Estimates, from a fitted model

For each compound: ML-estimated band-gap energy [electron-volts]; ML-estimated static dielectric constant; ML-estimated energy of formation [eV/atom]; ML-estimated Debye temperature [kelvins]; ML-estimated highest phonon frequency [THz]
CsGd<sub>0.2</sub>Y<sub>0.8</sub>ZnS<sub>3</sub> is 3.43 11.1 -1.80 230 11
Cu<sub>0.48</sub>Ag<sub>0.52</sub>InTe<sub>2</sub> is 0.91 11.7 -0.31 175 5.3
FePd<sub>3</sub>O<sub>6</sub> is 0.75 15.8 -0.83 385 19
Ca<sub>5</sub>Zr<sub>2</sub>N<sub>6</sub> is 1.95 25.0 -1.42 505 20
ZnS0.9Se0.1 (space group P63mc) is 3.40 8.6 -1.04 334 10
Cu<sub>1.94</sub>Ni<sub>0.06</sub>O is 2.33 7.4 -0.60 186 19
Li<sub>0.06</sub>K<sub>0.94</sub>GaTe<sub>2</sub> is 1.57 11.1 -0.81 162 7.8
YCuSO is 2.99 17.0 -2.31 351 16
K6PS5I is 3.19 6.8 -1.32 192 16
BaAl<sub>2</sub>GeO<sub>6</sub> is 5.44 9.8 -3.06 495 28
GaSiCuSe4 is 2.38 10.0 -0.59 261 12
Eu(AlSe2)2 is 2.78 9.0 -1.51 230 12
Na<sub>13</sub>GeAs<sub>3</sub>Se<sub>13</sub> is 2.13 9.7 -0.94 199 8.8
hexagonal Sn<sub>3</sub>AsS<sub>4</sub>Br (space group #186) is 1.75 27.6 -0.48 199 10
AlSbBAs is 1.44 11.7 -0.11 395 18
Cu<sub>1.97</sub>Zn<sub>0.98</sub>Ge<sub>0.09</sub>Sn<sub>0.465</sub>Si<sub>0.465</sub>Se<sub>4</sub> is 1.40 11.2 -0.49 258 12
Be<sub>2</sub>Ge is 0.93 16.0 -0.09 707 15
Rb<sub>4</sub>Si<sub>5</sub>O<sub>12</sub> is 6.87 5.9 -2.92 363 34
Li<sub>3</sub>Co(CO)<sub>6</sub> is 3.30 5.1 -1.10 421 56
Ce3Sc2S7 is 1.09 21.4 -2.35 318 10
Cs<sub>0.75</sub>K<sub>0.25</sub>I is 5.77 6.4 -1.79 123 2.5
Li<sub>6</sub>ZnTe<sub>4</sub> is 2.83 9.4 -1.06 243 11
Tb<sub>2</sub>Te<sub>3</sub> is 0.76 21.1 -1.60 203 4.8
NI7 is 1.34 6.8 0.20 90.2 20
CuSb(TeS<sub>3</sub>)<sub>2</sub> is 1.26 20.1 -0.13 209 11
EuScAgSe<sub>3</sub> is 1.45 19.0 -1.61 218 6.6
Ba<sub>2</sub>Gd<sub>2</sub>In<sub>2</sub>Cu<sub>2</sub>Te<sub>11</sub> is 0.77 18.8 -1.04 175 5.9
Ge<sub>0.98</sub>Sn<sub>0.02</sub>S<sub>2</sub> is 3.44 7.9 -0.43 242 13
In2Bi3Se7I0.8F0.2 is 1.16 55 -0.47 161 6.5
Cd<sub>2</sub>Bi<sub>2</sub>Se<sub>5</sub> is 0.82 60 -0.42 182 5.3
O4H3HgCl2N2 is 3.75 5.9 -0.36 178 81
KHoSe<sub>2</sub>O<sub>6</sub> is 4.91 8.5 -2.00 265 26